# ML estimates for possibly hypothetical materials (not simulated directly)

[ML-r2SCAN+rVV10] Si3Ge4P3Au2S9 (P-1): electron effective mass = 1.12 mₑ
[ML-r2SCAN+rVV10] C22H18AlN2O10 (P-1, #2): electron effective mass = 10.1 mₑ
[ML-r2SCAN+U] C4H14N2O10S2V (P-1, #2): electron effective mass = 23.3 mₑ
[ML-r2SCAN+rVV10] C4H5NO2S2 (P-1, #2): electron effective mass = 4.0 mₑ
[ML-r2SCAN+U+rVV10] AgFI3Lu (P1, #1): electron effective mass = 0.94 mₑ
[ML-r2SCAN+rVV10] CsTiSeS2 (P-1): electron effective mass = 2.29 mₑ
[ML-r²SCAN] AlMnS5Sr2 (P1, #1): electron effective mass = 2.52 mₑ
[ML-r²SCAN] Bi2Ni4Sn2Zr3 (I-42m, #121): electron effective mass = 0.68 mₑ